Machine-learning estimates, not calculations

When TiTc(100) (Pm-3m)/RbHoS2(10-11) (R-3m) is calculated with surrogate r2SCAN+rVV10 (remark: this method failed a lab check: work of separation), the ideal work of separation is 1.43 J m⁻².